Estimates only: a machine-learned model predicted what each named method would give, and no value below is a calculation or measurement. Some random noise has been added.

The defect binding energy (pair and separate parts all uncharged, positive means bound) that estimated HSE06 assigns to the nearest-neighbour configuration of the Co_i defect and Au substituting for Si in Si (Fd-3m) is about 1.6 eV.
Method: estimated HSE06; property: binding energy (energy released when two neutral defects form a neutral pair); structure: the Mo_Si substitutional defect adjacent to the B_Si substitutional defect in silicon; value: about 0.66 eV.
At the estimated HSE06 level, the defect-pair binding energy (all species neutral, positive for attraction) for the Cu interstitial and interstitial S in adjacent positions in the SiGe, ordered as zinc blende (the real alloy is random) lattice is about 1.01 eV.
System: the dopant-decorated vacancy C2BV in silicon; functional: estimated HSE06; total binding energy (fully separated minus clustered, neutral charge states throughout): 1.6 eV.
What does estimated HSE06 give for the defect-defect binding energy of a substitutional Mg atom and Ba on a host lattice site on neighbouring sites in Ge (Fd-3m) (remark: all defects neutral)? 2.16 eV.
[estimated HSE06] The interstitial trapping energy for the Na_i defect trapped by a dopant-vacancy complex of composition B2V in Si (remark: all defects neutral) is about 3.44 eV.
